Within ML-r2SCAN+rVV10, a (20$\bar{1}$) slab of BiBrCl$_{4}$ (No. 15) is found to have an ionization energy of 7.62 eV. Within ML-r2SCAN+rVV10, a (11$\bar{2}$0) slab of Tl$_{4}$SrI$_{6}$ (No. 167) is found to have an ionization energy of 5.94 eV. Within ML-r2SCAN, a (2$\bar{1}$$\bar{1}$6) slab of Li$_{2}$InIO$_{6}$ (No. 146) is found to have an ionization energy of 6.65 eV. A (100) slab of HgZn$_{2}$Se$_{3}$ (No. 119) was studied in ML-r2SCAN+rVV10, where its ionization energy equals 5.83 eV.